Crystal, Space group, Case, Theory, Remark, Result
Rh(001) on CaMoO4(001) (scheelite type), -, -, ML-r2SCAN+rVV10 with HSE06 band edges, -, electron barrier 1.03 eV
amorphous Ag76In24 oxide, -, -, ML-r2SCAN+rVV10, a learned potential made the glass, formation energy -0.83 eV/atom
Ag21Se73S6 glass (at.%), -, -, ML-r2SCAN+rVV10, a learned potential made the glass, Young's modulus 23.3 GPa
SrZn2N3, "Pmn21, No. 31", -, ML-HSE06 hybrid DFT, -, predicted band gap 0.27 eV
Ti41Ag35S24 glass (at.%), -, -, ML-r2SCAN+rVV10, a learned potential made the glass, Young's modulus 79 GPa
Nb2LaSe6, "P31m, No. 157", -, ML-r2SCAN meta-GGA, -, bulk modulus 28.0 GPa
SrMgAsF, "Pm-3n, No. 223", "Sr and Mg on each other's sites, charge: 0", ML-r2SCAN meta-GGA, -, energy to exchange two nearby atoms 3.32 eV
single-layer BiOCl on a TiC(100) electrode, -, -, ML-r2SCAN+rVV10 with HSE06 band edges, this method failed a lab check, electron barrier -0.08 eV
tetragonal Cu2S(101)/hexagonal K3As(0001) interface, -, -, ML-r2SCAN+rVV10 with HSE06 band edges, -, valence offset (film less substrate) -0.70 eV
LiAuSi, "F-43m, No. 216", (111) face, ML-RPBE, -, work function 3.39 eV
Mg2NBr, Pna21, K on Mg's site, "an ML model of the study of a defect (r2SCAN, against HSE06's band edges)", further charges may be stable, "defect's formation energy in mid-gap, under the growth that favours it 3.19 eV"
TlCdGe3I3Br6, "P-31m, No. 162", (0001) face, ML-r2SCAN+rVV10, -, ionization energy 6.04 eV
cubic Rb2PbCl6(111) covered by orthorhombic Cu2GeTe3(121), -, -, ML-r2SCAN+rVV10 with HSE06 band edges, this method failed a lab check, electron barrier 0.05 eV
BiCuO2, "P21/m, No. 11", "Mg replacing Cu, under the most favorable growth conditions for the defect", ML-r2SCAN+rVV10 with HSE06 band edges, further charges may be stable, formation energy with Fermi level in mid gap 1.52 eV
manganese tetraphosphide, "P-6m2, No. 187", (0001) face, ML-r2SCAN meta-GGA, -, work function 5.19 eV
CaFe2Ni, Pmma, -, ML-r2SCAN meta-GGA, -, bulk modulus 79 GPa
C12H12HgBr2Pd2, "P-1, No. 2", -, ML-r2SCAN+rVV10, -, mean electron effective mass 2.9 m_e
Sb38Te52Se10 glass (at.%), -, -, ML-HSE06 hybrid DFT, a learned potential made the glass, predicted gap without tail states 1.26 eV
TiFeRhAl, F-43m, -, ML-r2SCAN meta-GGA, -, hole mass 0.36 m_e
Y4Mg12Zn12RhAu12, "Fdd2, No. 43", -, ML-r2SCAN meta-GGA, -, bulk modulus 88 GPa
K(110) on SiC(11−20) (4H structure), -, -, ML-r2SCAN+rVV10 with HSE06 band edges, -, electron barrier 1.35 eV
Ag2AuTaTe4, "P-42m, No. 111", (100) face, ML-r2SCAN+rVV10, -, ionization energy 4.36 eV
rhombohedral MgB9N(0001) covered by rhombohedral PdCoO2(0001), -, -, ML-r2SCAN+rVV10 with HSE06 band edges, this method failed a lab check, electron barrier 1.25 eV
Hg0.5Cd0.5S0.625Se0.3125Te0.0625/In0.125Al0.875P on GaAs(001), -, -, ML-HSE06 + SOC, this method failed a lab check, hole barrier from the first layer into the second 0.28 eV
Mg2Pt2Li, "P-42m, No. 111", -, ML-r2SCAN meta-GGA, -, formation energy -0.70 eV/atom
monolayer InSe on NbN(100), -, -, ML-r2SCAN+rVV10, -, unrelaxed work of separation 1.52 J/m²
LiRu7N, "Imm2, No. 44", (211) face, ML-DFT-LDA, -, surface energy 2.65 J/m2
Ta3Rh3Sn, "I4mm, No. 107", -, ML-r2SCAN meta-GGA, -, bulk modulus 216 GPa
LaMgTiN3, Cc, -, ML-r2SCAN meta-GGA, -, shear modulus 51 GPa
ordered GaTe0.5S2.5, "P1, No. 1", "Cl replacing S, under the most favorable growth conditions for the defect", ML-r2SCAN with HSE06 band edges, further charges may be stable, formation energy with Fermi level in mid gap 0.79 eV
V11ZnIn2FeIr, "C2/m, No. 12", -, ML-PBEsol + SOC, -, phonon-limited resistivity at 300 K 131 μΩ cm
CaPt2Al2, "I4/mmm, No. 139", -, ML-PBEsol + SOC, -, phonon-limited resistivity at 300 K 13.7 μΩ cm